According to ML-r²SCAN+rVV10 with HSE06 band edges, single-layer BiOBr/VTe<sub>2</sub> (remark: this method failed a lab check) has an electron injection barrier of -0.01 eV.
At the ML-r2SCAN level, the MgAl<sub>3</sub>(111) surface in P4/mmm, tetragonal shows a work function φ of 3.93 eV.
According to ML-r2SCAN, the Ba<sub>3</sub>Np<sub>2</sub>PuO<sub>9</sub>(20-1) surface in C2/m, monoclinic has an ionization energy of 2.52 eV.
According to ML-r2SCAN, the ReB<sub>2</sub>/CdTe (001) interface has an interface energy of 2.68 J m⁻².
According to ML-r²SCAN with HSE06 band edges, FeB4 on ZnO(0001) (remark: this method failed a lab check) has an electron injection barrier of -0.60 eV.
According to ML-r2SCAN, amorphous Mg61Co39 oxide (remark: a learned potential made the glass) has a static relative permittivity of 11.8.
At the ML-r²SCAN with HSE06 band edges level, NiBi2 on GaN(0001) (remark: this method failed a lab check) shows an electron injection barrier of 0.65 eV.
According to ML-r2SCAN, Ta<sub>3</sub>AlB<sub>2</sub>C in R-3c, rhombohedral has an average linear thermal expansion coefficient at 300 K of 5.7 ppm/K.
At the ML-RPBE level, the (10-14) surface of Pd3AuBi2Sb6 in R-3 shows a hydrogen adsorption energy calculated with the RPBE functional of 0.29 eV.
According to ML-r²SCAN with HSE06 band edges, F incorporated on the O sublattice (FO) in PdSeO<sub>4</sub> in C2/c, monoclinic (remark: further charges may be stable) has an acceptor ionization energy (0/-) of 1.50 eV.
According to ML-r²SCAN+rVV10, the LuTe<sub>2</sub>S homobilayer (remark: this method failed a lab check) has an interlayer separation energy of 0.397 J m⁻².
According to ML-r²SCAN+rVV10 with HSE06 band edges, CuAl (001) [C2/m]/BaCu<sub>2</sub>Se<sub>2</sub> (101) [Pnma] (remark: this method failed a lab check) has an electron injection barrier of 0.92 eV.
According to ML-r²SCAN+rVV10, single-layer TiS<sub>3</sub>/Cr (100) has an unrelaxed work of adhesion of 6.45 J m⁻².
At the ML-r²SCAN+rVV10 level, the SbTeS<sub>3</sub>(113) surface in P2<sub>1</sub>/m, monoclinic shows a work function φ of 5.02 eV.
At the ML-r²SCAN+rVV10 level, a-TiO<sub>2</sub>–SiO<sub>2</sub> (60 mol% TiO<sub>2</sub>, 40 mol% SiO<sub>2</sub>) (remark: a learned potential made the glass) shows a Young's modulus E of 82 GPa.
According to ML-HSE06, MgBeSe<sub>2</sub> in R3m, rhombohedral has a high-frequency dielectric constant of 4.93.
At the ML model of a learned potential level, a-Al<sub>2</sub>O<sub>3</sub>–Ta<sub>2</sub>O<sub>5</sub>–La<sub>2</sub>O<sub>3</sub> (48 mol% Al<sub>2</sub>O<sub>3</sub>, 30 mol% Ta<sub>2</sub>O<sub>5</sub>, 22 mol% La<sub>2</sub>O<sub>3</sub>) shows a mass density (ρ) of 5.66 g/cm³.
At the ML-r2SCAN level, EuNi<sub>4</sub>B in P6/mmm, hexagonal shows an estimated E<sub>gap</sub> of 0.00 eV.
According to ML-r2SCAN, ordered CuGa<sub>0.5</sub>Al<sub>0.5</sub>S<sub>2</sub> in I-42m, tetragonal (remark: without LO-TO splitting) has a maximum zone-center phonon frequency (no LO-TO splitting) of 441 1/cm.
According to ML-r2SCAN, crystalline NiC on amorphous ZrO2 with 4.5 O/nm² between them (remark: a learned potential made the glass; this method failed a lab check) has a metal gate effective work function of 4.37 eV.
At the ML-r2SCAN level, Li4Cd2InVS8 in P2 shows a hole effective mass m<sub>h</sub>* of 1.91 mₑ.
At the ML-r2SCAN level, a neutral As vacancy (VAs) in Ga<sub>2</sub>SbAsSe<sub>2</sub> in Pbam, orthorhombic (As-rich chemical potentials) shows a formation energy E<sub>f</sub> of 2.70 eV.
At the ML-r2SCAN level, Rh<sub>2</sub>CuGe in I4/mmm, tetragonal shows an unscreened plasma frequency of 5.67 eV.
According to ML-r²SCAN+rVV10, the FePSe<sub>3</sub> homobilayer (remark: this method failed a lab check) has an interlayer separation energy of 0.276 J m⁻².